Note: every value here is a machine-learned estimate of the named method's result; none was calculated or measured. Some random noise has been added.

Q: What is the ML-estimated HSE06 hybrid DFT binding energy (positive if they attract) (between neutral defects) for F on Se's site next to interstitial O in zinc-blende ZnSe (F-43m)? A: about 3.1 eV.
The ML-estimated HSE06 hybrid DFT Eb for neutral pair from neutral constituents (positive means attraction) for Li on Ge's site next to Sr on Ge's site in diamond-cubic Ge (Fd-3m) is 2.7 eV.
The short answer is that the ML-estimated HSE06 hybrid DFT pair binding energy (> 0 is attractive) for neutral pair from neutral constituents for a vacancy of Cd next to Bi on Te's site in zinc-blende CdTe (F-43m) is 0.4 eV.
For the C_i defect in the interfacial region of NiAs/SiGe(100) (remark: an idealized interface), we find the ML-estimated r2SCAN meta-GGA interface segregation energy (lowest-energy interface site minus semiconductor bulk site) to be about -1.9 eV.
Next is one tantalum atom in an interstitial position held at a vacant site bordered by one Ga in substitutional positions in Si, where ML-estimated HSE06 hybrid DFT puts the trap binding energy (last interstitial only, all species neutral, positive if trapped) at 3.0 eV.
When the S_Si–B_i pair in diamond cubic silicon (Fd-3m) is treated with ML-estimated HSE06 hybrid DFT, the binding energy (positive if they attract) (between neutral defects) is 2.8 eV.
Note that the ML-estimated r2SCAN meta-GGA interface segregation energy (lowest-energy interface site minus semiconductor bulk site) for an interstitial scandium atom at the junction of PtGe2 and Si(110) (remark: an idealized interface) is -3.2 eV.
ML-estimated r2SCAN meta-GGA segregation energy (dopant energy at the best interface site minus that inside the semiconductor) for Pd (fcc) on SiGe(110) with a single ruthenium interstitial at the interface (remark: an idealized interface): about -2.5 eV.
The short answer is that the ML-estimated r2SCAN meta-GGA segregation energy (energy change on moving the dopant from inside the semiconductor to its most stable interface site) for one ruthenium atom in an interstitial position at the SiO1.22N0.52/Si(100) interface (remark: an idealized interface; a learned potential made the glass) is -0.3 eV.
ML-estimated HSE06 hybrid DFT total binding energy for the Bi4V cluster in diamond-cubic Ge (Fd-3m) (remark: all defects neutral): 6.2 eV.
The ML-estimated r2SCAN meta-GGA value of the relaxed separation work (lower of the values for leaving the impurity on the film or on the substrate) for the Nb(110)/SrO-ended SrTiO3(001) interface with 10.5 atoms of boron per square nanometre (remark: not checked against measurements) is 1.4 J/m².
Question: For C on As's site next to interstitial Pd in zinc-blende AlAs (F-43m), what is the binding energy (positive if they attract) (between neutral defects) in ML-estimated HSE06 hybrid DFT? Answer: about 1.6 eV.
Turning to interstitial gold in the interfacial region of Er/Si(110) (remark: an idealized interface), the ML-estimated r2SCAN meta-GGA interfacial segregation energy (energy at the preferred interface site, taking the semiconductor interior as zero) amounts to about -3.34 eV.
Property: interfacial work of separation; system: a layer of Ga(010) on a substrate of 4H-structured SiC(11-20) with 13.1 atoms/nm² of hydrogen sandwiched between them (remark: this method failed its lab check); ML-estimated r2SCAN+rVV10 value: 1.0 J/m².
Within ML-estimated HSE06 hybrid DFT, the binding energy (positive if they attract) (between neutral defects) for a pair made of a Sc interstitial and Se incorporated on the Te sublattice (Sc(i)–Se(Te)) in ZnTe (#216) comes to 0.5 eV.
What does ML-estimated HSE06 hybrid DFT give for the capture energy (drop in energy on adding one neutral interstitial to the neutral cluster) of the B_i defect bound to a vacancy decorated with one Al on adjacent substitutional sites in α-germanium? 5.2 eV.
If you need the segregation energy (dopant energy at the best interface site minus that inside the semiconductor) for the CaGe/Si(100) interface with an extra tantalum atom between lattice sites (remark: an idealized interface), ML-estimated r2SCAN meta-GGA gives -1.2 eV.
